Estimates, from a fitted model

For each compound: ML-estimated thermal conductivity [W m⁻¹ K⁻¹]; ML-estimated average atomic volume [Å³ per atom]
AuAl is 51 16.9
MoLuBa₂O₆ is 3.15 14.4
tetragonal In₂BaTe₄ (I4̄) is 0.72 37
Bi₂Te₁.₄₈S₁.₅₂ is 0.82 30
SmOSbSe₂ is 1.46 23
ZnRuP (P-62m) is 11.1 13.9
monoclinic SnZrBr₆ (P2/c) is 0.66 32
CeLiF4 is 2.70 13.0